Machine-learning estimates, not calculations

surrogate HSE gives a substitutional tin dopant next to a substitutional rhenium dopant in silicon an E_b (Re_Si^{+2} + Sn_Si^{0} -> (Re_Si-Sn_Si)^{+2}, energy cost of separating the pair) of 0.24 eV.

estimated HSE predicts that a nitrogen substitutional on oxygen next to an arsenic substitutional on oxygen in monoclinic hafnium oxide has an E_b (neutral pair from neutral constituents, energy cost of separating the pair) of 2.22 eV.

ML-estimated HSE predicts that a tungsten substitutional on boron next to an indium substitutional on boron in boron nitride (F-43m, No. 216) has an E_b (In_B^{0} + W_B^{-1} -> (In_B-W_B)^{-1}, energy cost of separating the pair) of 0.55 eV.

ML-HSE predicts that Au on Si's site next to interstitial Cl in 4H-SiC (P63mc) has an E_b (Fermi level in the middle of the gap, energy cost of separating the pair) of 1.68 eV.

ML-predicted HSE predicts that interstitial sodium next to a carbon substitutional on oxygen in sapphire (alumina) (remark: shallow levels aren't counted) has a (+7/+5) CTL above the VBM of 0.66 eV.

surrogate HSE gives Be on C's site next to Be on C's site in C (Fd-3m) (remark: shallow levels aren't counted) a (-1/-2) CTL above the VBM of 3.22 eV.

estimated HSE predicts that Mg on Mo's site next to Se on S's site in 2H-MoS2 (P63/mmc) (remark: shallow levels aren't counted) has a (-1/-2) CTL above the VBM of 0.63 eV.

estimated HSE gives C on O's site next to interstitial Fe in monoclinic ZrO2 (P21/c) (remark: shallow levels aren't counted) a (-1/-2) CTL below the CBM of 0.81 eV.

ML-estimated HSE predicts that interstitial nitrogen next to a substitutional indium dopant in germanium (remark: shallow levels aren't counted) has a (0/-1) CTL above the VBM of 0.66 eV.

estimated HSE predicts that a zinc substitutional on silicon next to a carbon substitutional on silicon in beta-silicon nitride has an E_b (C_Si^{-2} + Zn_Si^{-2} -> (C_Si-Zn_Si)^{-4}, energy cost of separating the pair) of -1.12 eV.

ML-HSE gives interstitial Ni next to interstitial vanadium (V, which isn't a vacancy) in beta-Ga2O3 (C2/m) an E_b (Ni_i^{+1} + vanadium_i^{+2} -> (Ni_i-vanadium_i)^{+3}, energy cost of separating the pair) of -0.56 eV.

ML-HSE predicts that Be on Si's site next to P on O's site in α-quartz SiO2 (P3221) has an E_b (Be_Si^{0} + P_O^{+1} -> (Be_Si-P_O)^{+1}, energy cost of separating the pair) of 5.85 eV.